Estimated by a model fitted to DFT

4H-SiC (space group P63mc), F on C's site next to O on C's site; surrogate HSE06 hybrid DFT (remark: shallow levels aren't counted); (3+/2+) charge transition level above the VBM: 1.44 eV